Surrogate-model predictions

R-3m PdCoO2(0001) on P-62m Pd2Ge(10-10) | ML-predicted r2SCAN+rVV10 | work of separation: 3.96 J/m²
cubic GaN(100)/Cu₃VS₄(110) interface | ML-predicted r2SCAN+rVV10 | work of separation: 1.38 J/m²